A fitted model's guesses for known or invented materials (not simulated directly)

compound	space group	functional	static dielectric constant
Ac3 K3 S8 Zr1	P2₁, no. 4	ML-r2SCAN	13
CaAlSiH	P3m1	ML-r²SCAN+U and HSE06	19
H6 Na1 Ru1 Y1	F4̄3m, no. 216	ML-r²SCAN and r²SCAN+rVV10	11
C6H10CoO6	C2/c	ML-r²SCAN+U and HSE06	4.0
Al1 F6 In1 Sr1	P312, no. 149	ML-r2SCAN	14
Cs3 F7 Si1	P4/mbm, no. 127	ML-r2SCAN	8
Al2 Te3	P2₁/c, no. 14	ML-r²SCAN and r²SCAN+rVV10	8
K1 Ni1 O4 Sb1	P1̄, no. 2	ML-r²SCAN+U and HSE06	8